Approximate values: calculated results with some random noise added.

Q: What is the approximate r²SCAN metastable ε(3+/4+) − Ev for the nitrogen-germanium pair (N_{O}–Ge_{Al}) in alpha-Al₂O₃ (R-3c, rhombohedral) (remark: Ge_Al–N_O(+4) may not be converged)? A: about -0.74 eV.
For the zinc-sulfur pair (Zn_{Ga}–S_{O}) in β-Ga₂O₃, the metastable ε(0/+) − Ev expected from approximate r²SCAN is about 1.29 eV.
[approximate HSE] The metastable ε(2-/-) − Ev for the lithium-lithium pair (Li_{Ga}–Li_{Ga}) in monoclinic Ga₂O₃ is about 2.29 eV.
The table lists the approximate HSE metastable ε(+/2+) − Ev for the vacancy-carbon pair (v_{O}–C_{O}) in ordered Hf₀.₅Zr₀.₅O₂ (Pc, monoclinic, an ordered alloy) as 3.19 eV.
Approximate HSE predicts the metastable ε(2-/-) − Ev for the carbon-aluminum pair (C_{O}–Al_{Hf}) in ordered Hf₀.₅Zr₀.₅O₂ (Pc, monoclinic, an ordered alloy) to be 3.5 eV.
Here the metastable ε(4+/5+) − Ev for the strontium-nitrogen pair (Sr_{La}–N_{O}) in rhombohedral AlLaO₃ (R-3c, rhombohedral) (remark: N_O–Sr_La(+5) may not be converged) is given by approximate HSE as about 0.3 eV.
Applied to the oxygen-oxygen pair (Oᵢ–Oᵢ) in monoclinic HfO₂ (P2₁/c, monoclinic) (remark: O_i–O_i(-4) may not be converged), approximate HSE gives the metastable ε(4-/3-) − Ev as about 2.23 eV.
The value we adopt for the approximate PBE0 metastable ε(2+/3+) − Ev of nitrogen substituting for oxygen (N_{O}) in tetragonal rutile SnO₂ is 1.34 eV.
With the approximate HSE functional, the metastable acceptor ionization energy (-/0) for Sb vacancy in zinc-blende GaSb (F-43m) (remark: v_Sb(-1) can rearrange into a lower defect; v_Sb can rearrange into a lower defect) works out to about -0.31 eV.
In the approximate r²SCAN description of the nitrogen-chlorine pair (Nᵢ–Cl_{C}) in 4H-SiC (remark: Cl_C–N_i(+2) is lower with its parts further apart), the metastable ε(+/2+) − Ev is 1.16 eV.
Property: metastable acceptor ionization energy (-/0); system: the chlorine-calcium pair (Cl_{O}–Ca_{Zr}) in monoclinic ZrO₂; approximate HSE value: about 0.54 eV.
With the approximate HSE functional, the metastable acceptor ionization energy (-/0) for the silicon-arsenic pair (Si_{C}–As_{Si}) in 4H-SiC (P6₃mc, hexagonal) (remark: As_Si–Si_C can rearrange into a lower defect) works out to about 3.13 eV.
Next is the hydrogen-tantalum pair (Hᵢ–Ta_{Zr}) in monoclinic ZrO₂ (P2₁/c, monoclinic), where approximate r²SCAN puts the metastable ε(0/+) − Ev at 2.2 eV.
The short answer is that the approximate HSE metastable ε(0/+) − Ev for the vacancy-fluorine pair (v_{O}–F_{O}) in ZrSiO₄ (I4₁/amd, tetragonal) is about 5.14 eV.
Within the approximate HSE approximation, the metastable ε(3-/2-) − Ev for the hydrogen-vacancy pair (Hᵢ–v_{Si}) in zircon (ZrSiO₄) takes the value 2.1 eV.
The metastable ε(+/2+) − Ev that approximate r²SCAN assigns to F on O's site next to F on O's site in α-quartz SiO2 (P3221) is 3.04 eV.
